Estimates, from a fitted model

# ML-estimated longitudinal sound velocity [km/sec]; ML-estimated Debye temperature [K]; ML-estimated atomic volume [Å³]
Im-3 Ca0.42Ni4Sb6.35Al5.65 = 4.96, 330, 20.0
P6$_{3}$/mmc Mn$_{3}$SiC$_{2}$ = 7.3, 630, 9.96
LuNi0.98Rh0.02Sb = 4.46, 320, 20.0
Eu0.1Nd0.9Al1.13Ge0.88 = 4.86, 350, 22.1
NSn2 = 3.82, 230, 19.68
Mo$_{2}$O$_{8}$SmZn = 4.94, 340, 14.42
MgGeP$_{2}$ = 6.1, 400, 21.9
Co$_{0.6}$Eu$_{0.4}$Cl$_{2}$ = 3.34, 190, 24.2
PdC$_{1.017}$B$_{0.003}$Ga$_{0.012}$ = 5.3, 330, 11.72
F = 2.49, 160, 15.15